{"formula": "MnZrSe3", "sg": "P21/m, #11", "xc": "ML-r²SCAN+rVV10", "bulk modulus (K) [GPa]": 53}
{"formula": "B4Pd27Rh2", "sg": "Cmmm", "xc": "ML-r2SCAN", "bulk modulus (K) [GPa]": 189}
{"formula": "Yb2Ho7P3Se17", "sg": "P21/m, #11", "xc": "ML-r²SCAN+rVV10", "bulk modulus (K) [GPa]": 55}
{"formula": "Nb4VAu4P4", "sg": "I4/m, #87", "xc": "ML-r2SCAN", "bulk modulus (K) [GPa]": 171}
{"formula": "LaTiBi2", "sg": "R-3m, #166", "xc": "ML-r²SCAN+rVV10", "bulk modulus (K) [GPa]": 62}
{"formula": "La2MnIr4As3", "sg": "P-4m2, #115", "xc": "ML-r2SCAN", "bulk modulus (K) [GPa]": 161}
{"formula": "SbSe2Br6", "sg": "P-1, #2", "xc": "ML-r²SCAN+rVV10", "bulk modulus (K) [GPa]": 10}
{"formula": "Ba14Sc5Al21Si2Sn8", "sg": "R3m, #160", "xc": "ML-r2SCAN", "bulk modulus (K) [GPa]": 44}
{"formula": "Na6AcY2SeCl13", "sg": "Pnma, #62", "xc": "ML-r²SCAN+rVV10", "bulk modulus (K) [GPa]": 28}
{"formula": "LiGa2F6", "sg": "P42/mnm, #136", "xc": "ML-r2SCAN", "bulk modulus (K) [GPa]": 94}
{"formula": "Ba3Mg6Si4TeO20", "sg": "C2/m, #12", "xc": "ML-r2SCAN", "bulk modulus (K) [GPa]": 108}
{"formula": "La8NiIn3", "sg": "P63mc, #186", "xc": "ML-r2SCAN", "bulk modulus (K) [GPa]": 40}
{"formula": "Sm4Zr2TlV5S8O10", "sg": "R-3m, #166", "xc": "ML-r2SCAN", "bulk modulus (K) [GPa]": 73}
{"formula": "Y3Si2Al2", "sg": "Immm", "xc": "ML-r2SCAN", "bulk modulus (K) [GPa]": 84}
{"formula": "W13Mo3", "sg": "Amm2, #38", "xc": "ML-r2SCAN", "bulk modulus (K) [GPa]": 312}
{"formula": "Hf5NbGe2", "sg": "P-4m2, #115", "xc": "ML-r2SCAN", "bulk modulus (K) [GPa]": 133}
{"formula": "Ba2Fe3P", "sg": "P63/mmc, #194", "xc": "ML-r2SCAN", "bulk modulus (K) [GPa]": 39}
{"formula": "Pt9Zn2Sn", "sg": "P4/mmm, #123", "xc": "ML-r2SCAN", "bulk modulus (K) [GPa]": 230}
{"formula": "filled skutterudite BaRu4P12", "xc": "ML-r2SCAN", "bulk modulus (K) [GPa]": 166}
{"formula": "Mg(SeCN)Cl", "sg": "Pnma, #62", "xc": "ML-r2SCAN", "bulk modulus (K) [GPa]": 28}
{"formula": "Mg3WIn2N2", "sg": "P3m1", "xc": "ML-r2SCAN", "bulk modulus (K) [GPa]": 95}
{"formula": "Hf2Ni6Ga", "sg": "P-3m1", "xc": "ML-r2SCAN", "bulk modulus (K) [GPa]": 182}
{"formula": "Sr4Co6O19", "sg": "Pna21", "xc": "ML-r2SCAN", "bulk modulus (K) [GPa]": 90}
{"formula": "AgTaF6", "sg": "R-3, #148", "xc": "ML-r2SCAN", "bulk modulus (K) [GPa]": 9}
{"formula": "WNi6Sn", "sg": "P4/mmm, #123", "xc": "ML-r2SCAN", "bulk modulus (K) [GPa]": 219}
{"formula": "Co2GaGeO6", "sg": "R3, #146", "xc": "ML-r²SCAN+U", "bulk modulus (K) [GPa]": 219}
{"formula": "FeSnF5", "sg": "Immm, #71", "xc": "ML-r2SCAN", "bulk modulus (K) [GPa]": 67}
{"formula": "TiMn2Rh", "sg": "P4mm, #99", "xc": "ML-r2SCAN", "bulk modulus (K) [GPa]": 119}
{"formula": "Mg3Ga2Zn4", "sg": "C2/m", "xc": "ML-r2SCAN", "bulk modulus (K) [GPa]": 60}
{"formula": "Cs3AsS3", "sg": "I4/mcm, #140", "xc": "ML-r2SCAN", "bulk modulus (K) [GPa]": 15}
{"formula": "Gd2CrFe3Co", "sg": "Ccce", "xc": "ML-r2SCAN", "bulk modulus (K) [GPa]": 86}
{"formula": "Fe2CuB", "sg": "C2/m", "xc": "ML-r2SCAN", "bulk modulus (K) [GPa]": 185}